Estimates from a network trained on simulations for possibly hypothetical materials.

Crystal & Space group & Theory & Remark & Result \\
\hline
TaCu3(111) slab & Pm-3m & an ML model of the study of adsorption in HSE06 (starting from r²SCAN+rVV10's structures) & - & HSE06 adsorption energy of HCOO -2.54 eV \\
IZrCuGe4 & Cmcm & ML-r²SCAN & - & plasma frequency 2.87 eV \\
amorphous ZrO1.45Sb0.36 on top of 4H-SiC & - & ML-r²SCAN with hybrid band edges & a learned potential made the glass; this method failed a lab check & conduction-edge offset (Zr1O1.45Sb0.36 minus 4H-SiC) -0.12 eV \\
crystalline OsC deposited on amorphous HfO2, interfacial oxygen 4.5 nm⁻² & - & ML-r²SCAN & a learned potential made the glass; this method failed a lab check & gate electrode EWF 5.14 eV \\